Rough figures, taken from calculations and perturbed at random.

For reference, the approximate PBE0 Eb (positive means attraction) for C_O (q = +3) + Gaᵢ (q = +3) → (C_O–Gaᵢ) (q = +6) for the C_O-Gaᵢ complex in monoclinic Ga₂O₃ (remark: C_O–Ga_i(+6) may not be converged) is about -1.21 eV.
[approximate r2SCAN meta-GGA] The ΔE_seg (Si₀.₇₅Ge₀.₂₅ bulk → interface) for Zn substituting for Ge or Si at the Si/Si₀.₇₅Ge₀.₂₅(001) interface (areal density 1.66 × 10¹⁴ cm⁻²) (remark: the alloy is an ordered stand-in) is 0.0 eV.
Q: What is the approximate HSE06 hybrid DFT (+/0) CTL below the CBM for the In_Hf-Cuᵢ complex in monoclinic HfO₂? A: about 3.04 eV.
Estimated Eb (positive means attraction) for p-type limit, EF = Ev for the Nb_Mo-Hᵢ complex in 2H-MoS₂ (P6₃/mmc, no. 194) (approximate HSE06 hybrid DFT): about 0.10 eV.
Question: For Beᵢ diffusion in monoclinic ZrO₂ (+2 charge state), what is the migration barrier height along [0 0 1] in approximate r2SCAN meta-GGA? Answer: about 0.7 eV.
Note on the Si₀.₅Ge₀.₅/Si(110) heterostructure with an interfacial Ge or Si atom replaced by In (areal density 1.19 × 10¹⁴ cm⁻²) (remark: the alloy is an ordered stand-in): ΔE vs. main interface site (Si site, atomic layer 5 of Si) with approximate r2SCAN meta-GGA is 0.18 eV.
Note that the approximate r2SCAN meta-GGA Eb(sol–vac) (attraction positive) for Ti migration by the vacancy mechanism in W (Im-3m, bcc, on W's site, paired with a vacancy of W) is about -0.04 eV.
For a (10-12) grain boundary in Ru with O in hole 1 and O in hole 2, the segregation energy per defect at the approximate r²SCAN (VASP, on a learned potential's structure, cutoff ev: 450, mesh ang: 32, semicore: True) level of theory is -1.4 eV.
Q: What is the approximate r²SCAN+rVV10 work of separation W_sep for the P6₃/mmc niobium diselenide (0001)/P-4m2 InGaP₂(100) [zincblende (110)] interface (remark: this method failed a lab check: work of separation)? A: about 0.89 J/m2.
The work of separation W_sep obtained with approximate r²SCAN+rVV10 for an iron(110) coating on rutile-structured tin dioxide (110) (remark: this method failed a lab check: a work of adhesion's change between two substrates) is about 3.33 J/m2.
Result for the Hᵢ-Hᵢ complex in monoclinic HfO₂ (P2₁/c, no. 14), approximate r2SCAN meta-GGA level, metastable (+/0) CTL above the VBM: about 0.7 eV.
Within approximate r2SCAN meta-GGA, the migration barrier for 3D diffusion for Wᵢ diffusion in zinc-blende ZnS (neutral) (remark: The program warned of excitonic_instability at the lowest form or on the highest hop, so an electronic state may not be the lowest; At the highest saddle the closed shell isn't the lowest electronic state; If the spin changes on the way, to 4 unpaired electrons, the barrier in r2SCAN could be as low as 0.61 eV; If the spin changes on the way, to 4 unpaired electrons, the barrier in HSE06 could be as low as 0.64 eV; If the spin changes on the way, to 2 unpaired electrons, the barrier in r2SCAN in the smaller cell could be as low as 0.98 eV) comes to about 1.73 eV.
Evaluating the Eb (positive means attraction) for Nb_Hf (q = +1) + Nᵢ (q = -3) → (Nb_Hf–Nᵢ) (q = -2) for the Nb_Hf-Nᵢ complex in monoclinic HfO₂ (remark: Nb_Hf–N_i(-2) can rearrange into a lower defect; Nb_Hf–N_i can rearrange into a lower defect; N_i(-3) can rearrange into a lower defect; the host may rearrange around N_i(-3); N_i can rearrange into a lower defect) with approximate r2SCAN meta-GGA gives about 1.36 eV.
Result for an IrW/a-ZrO₂ stack (remark: a learned potential made the glass), approximate r2SCAN meta-GGA level, ideal work of separation with unrelaxed surfaces: 3.43 J/m2.
